Surrogate-model predictions

ML-predicted HSE06 gives an O vacancy next to an extra, interstitial Be atom in monoclinic HfO2 (remark: shallow levels aren't counted) a +2/0 thermodynamic level below the CBM of 1.21 eV.
estimated HSE06 gives a single Li interstitial next to a single Ge atom replacing Ga in hexagonal GaN a reaction energy gain for Ge_Ga(+1) + Li_i(+1) + 2 e⁻ → Ge_Ga–Li_i(0) of -0.47 eV.